Estimates, from a fitted model

The ML-estimated Debye temperature Θ_D associated with Ho2Re3O5 is 399 K.

% V0.88Ta0.12: ML-estimated elastic constant C11 = 240 gigapascals